Surrogate-model predictions

Calculations on a pair made of Ti on the Si site and Sb on the Si site in 4H-carborundum (space group P63mc) with ML-predicted DFT-HSE06 yield an association energy for neutral defects (positive if bound) of 0.61 eV. Calculations on a pair made of H at an interstitial site and Cu at an interstitial site in elemental silicon with ML-predicted DFT-HSE06 yield an association energy for Cu_i[+1] + H_i[+1] ⇌ (Cu_i–H_i)[+2] (positive if bound) of -0.21 eV.